Formula, Space group, System, Functional, Remark, Result
orthorhombic Ag3Zn5, "Cmmm, no. 65", -, ML-r²SCAN, -, room-temperature resistivity 5.8 μΩ-cm
monoclinic Tl5Si2Rh2N4O5, "C2/c, no. 15", -, ML-HSE06, -, predicted electronic band gap 0.14 eV
tetragonal FeGa2Ge, "P42/mnm, no. 136", -, ML-r²SCAN, -, predicted electronic band gap 0.00 eV
Nb33Ge19Te5Se43 glass, -, -, ML-r2SCAN+rVV10, a learned potential made the glass, formation energy E_f -0.51 eV/atom
Ia-3 Y2O3(110) on Pm-3m BaSnO3(100), -, -, ML-r2SCAN+rVV10, this method failed a lab check, work of separation (WoS) 2.12 J/m²
cubic Sr3B2N4, "Pm-3m, no. 221", interstitial H, "an ML model of the study of a defect (r2SCAN+rVV10, against HSE06's band edges)", further charges may be stable, mid-gap defect formation energy in the most favourable chemical-potential limit 0.62 eV
Cmce BaSiN2(010) on P4mm PbTiO3(100), -, -, ML-r2SCAN+rVV10 with HSE06 band edges, -, valence band offset Ev(BaSiN2) − Ev(PbTiO3) 1.41 eV
KSr2Si4O10F, P21/c, -, ML-r²SCAN, -, high-frequency dielectric constant 2.47
tetragonal BaPtIn2Ge, "I4mm, no. 107", -, ML-r²SCAN, -, room-temperature resistivity 20.5 μΩ-cm
Si with a SiN0.36O1.45 overlayer, -, -, ML-r2SCAN with hybrid band edges, a learned potential made the glass; this method failed a lab check, electron barrier height 2.73 eV
orthorhombic Mg3V2O8, "Cmce, no. 64", -, "ML-r2SCAN, quasi-harmonic to first order", -, average linear CTE at 300 K (r2SCAN) 8.4 10⁻⁶/K
tetragonal MgIrIn2, "P4/mmm, no. 123", -, ML-r2SCAN+rVV10, -, G 36.9 GPa
crystalline OsAlC2 on amorphous HfSiO4, -, -, ML-r²SCAN, a learned potential made the glass, work of separation with slabs frozen at the interface geometry 1.45 J/m²
Rh2Sn/Ge(100), -, -, ML-r2SCAN with HSE06 band edges, this method failed a lab check, electron injection barrier 0.65 eV
tetragonal CuSi2BAs4, "I-4, no. 82", B on the As site, ML-DD-RSH-CAM, further charges may be stable, E(0/−1) - E_VBM 0.08 eV
76.9Al2O3·9.6La2O3·5.8Y2O3·7.7HfO2 glass, -, -, ML-r2SCAN with HSE06's shift, a learned potential made the glass; this method failed a lab check, predicted optical band gap (Tauc) 6.16 eV
LaRh2/AlGaSb2(110), -, -, ML-r2SCAN with HSE06 band edges, this method failed a lab check, electron injection barrier 0.38 eV
Ga21Se67S12 glass, -, -, ML-r2SCAN+rVV10, a learned potential made the glass, mass density 4.20 g/cm3
monoclinic NiCoO2, "P21/m, no. 11", temperature: 300 K, ML-r2SCAN+U, -, κL (isotopically pure) 20.7 W/m·K
ThTe(111) [Pm-3m]/MgO(100) [Fm-3m] interface, -, -, ML-r2SCAN+rVV10 with HSE06 band edges, this method failed a lab check, electron injection barrier 1.65 eV
CuMg2WO6, P21/c, -, ML-r²SCAN, -, predicted electronic band gap 1.15 eV
tetragonal Co8Ni23Hf, "P4/mmm, no. 123", -, ML-r²SCAN, -, formation enthalpy -0.04 eV/atom
film of BaO(100) [Fm-3m] on Ir3Si4(100) [Pnma], -, -, ML-r2SCAN+rVV10, this method failed a lab check, work of separation (WoS) 2.01 J/m²
triclinic Rb3La2UPaTl3Se10, "P-1, no. 2", -, ML-r2SCAN+rVV10, -, predicted electronic band gap 0.66 eV